Estimated by a model fitted to DFT

estimated r2SCAN gives Re(i) [+2] in Y3Al5O12 (garnet) a migration barrier of 1.47 eV.
ML-estimated r2SCAN gives substitutional Ga on the In sublattice diffusing with a In vacancy [-3] in In2O3 (bixbyite) an activation energy for migration of 2.13 eV.
estimated HSE06 gives mobile interstitial Co carrying total charge +1 in GeO2 (rutile) a long-range migration barrier of 0.49 eV.
ML-HSE06 predicts that interstitial N atoms with charge +2 in InP (zinc-blende) has a diffusion barrier of 1.65 eV.
ML-estimated r2SCAN predicts that W in interstitial configuration with charge +6 in ZrO2 (P42/nmc) (tetragonal) has a kinetic barrier to long-range diffusion of 3.03 eV.
ML-predicted r2SCAN predicts that P migration by the interstitial mechanism in Ge (Fd-3m) (diamond-cubic, charge -1) has a migration barrier of 0.69 eV.
ML-predicted r2SCAN gives the interstitial Mn atom in charge state +4 in GaN (P63mc) (wurtzite) a diffusion barrier of 1.9 eV.
ML-predicted r2SCAN predicts that As in interstitial configuration with charge +3 in ZnSe (F-43m) (zinc-blende) has a migration enthalpy of 0.99 eV.
ML-predicted r2SCAN predicts that the Ta interstitial [+3] in YF3 (orthorhombic) has a diffusion barrier of 1.92 eV.
surrogate r2SCAN gives Re on the Ag site paired with a Ag vacancy in Ag (fcc) an energy barrier for diffusion (excluding formation) of 0.99 eV.
ML-r2SCAN predicts that H_i(-1) in SnO (P4/nmm) (tetragonal) has a long-range migration barrier of 0.61 eV.
ML-estimated r2SCAN gives Ge on B moving with a neighbouring V_B, q = -1 in BAs (zinc-blende) a diffusion barrier of 3.53 eV.
estimated r2SCAN gives Sn on the Ta site paired with a Ta vacancy in TaC (Fm-3m) (rock-salt) a migration energy of 4.84 eV.
surrogate r2SCAN predicts that the Ge interstitial carrying total charge +2 in anatase TiO2 has a migration energy of 1.08 eV.
ML-r2SCAN predicts that the -2 state of the O interstitial in C (diamond-cubic) has a migration barrier of 3.09 eV.
ML-r2SCAN gives Mn_i, q = +3 in GaSb (F-43m) (zinc-blende) a hopping barrier for long-range diffusion of 0.81 eV.
ML-r2SCAN predicts that Cr in interstitial configuration in the +2 charge state in wurtzite BeO has a migration barrier of 1.64 eV.
ML-r2SCAN gives Zn_int(+2) in Si3N4 (P63/m) (β-phase) a migration barrier of 0.03 eV.
estimated r2SCAN predicts that interstitial N, q = -3 in fluorite CaF2 has a kinetic barrier to long-range diffusion of 1.51 eV.
ML-r2SCAN gives phosphorus migration by the interstitial mechanism in SiGe (F-43m) (ordered zinc-blende, charge +3) a diffusion barrier of 1.1 eV.
estimated r2SCAN gives interstitially diffusing Mg carrying total charge 0 in silicon a kinetic barrier to long-range diffusion of 1.29 eV.
surrogate r2SCAN gives Si on the As site paired with a As vacancy in charge state 0 in AlAs (F-43m) (zinc-blende) a kinetic barrier to long-range diffusion of 2.58 eV.
estimated r2SCAN predicts that C_i [+2] in orthorhombic Si2N2O has a migration barrier of 1.43 eV.
ML-estimated r2SCAN gives zirconium migration by the interstitial mechanism in WS2 (P63/mmc) (bulk 2H, charge +1) a diffusion barrier of 1.77 eV.